# Machine-learning estimates for possibly hypothetical materials (not simulated directly)

1. Al$_3$Ni (Cmcm, #63): ML-r2SCAN meta-GGA ρλ 12.7 ×10⁻¹⁶ Ω m²
2. Rh$_6$PdSi (Pm$\bar{3}$, #200): ML-r2SCAN meta-GGA ρλ 8.6 ×10⁻¹⁶ Ω m²
3. Hf$_5$Ag$_2$Te (I4/mcm, #140): ML-r2SCAN meta-GGA ρλ 20.2 ×10⁻¹⁶ Ω m²
4. Ca2Rh4Zr3Si (P-4m2): ML-r2SCAN meta-GGA ρλ 21.6 ×10⁻¹⁶ Ω m²
5. Ti$_2$PdC (R$\bar{3}$m, #166): ML-r2SCAN meta-GGA ρλ 11.8 ×10⁻¹⁶ Ω m²
6. Y$_3$RhZr$_2$Al$_3$ (P$\bar{6}$2m, #189): ML-r2SCAN meta-GGA ρλ 21.8 ×10⁻¹⁶ Ω m²
7. Ag$_2$AuF$_6$ (P2$_1$/c, #14): ML-r2SCAN meta-GGA ρλ 150 ×10⁻¹⁶ Ω m²
8. Sn$_{15}$Bi$_{25}$Se$_2$S$_3$ (P6$_3$/mcm, #193): ML-r2SCAN meta-GGA ρλ 45.7 ×10⁻¹⁶ Ω m²
9. Ta$_2$Pt$_3$Zn (P4/mmm, #123): ML-r2SCAN meta-GGA ρλ 11.5 ×10⁻¹⁶ Ω m²
10. HfNbZn$_4$ (F$\bar{4}$3m, #216): ML-r2SCAN meta-GGA ρλ 20.3 ×10⁻¹⁶ Ω m²
11. Ba5Cu2N2 (Ima2): ML-r2SCAN+rVV10 ρλ 76 ×10⁻¹⁶ Ω m²
12. Hf$_6$IrSn (Amm2, #38): ML-r2SCAN meta-GGA ρλ 20.6 ×10⁻¹⁶ Ω m²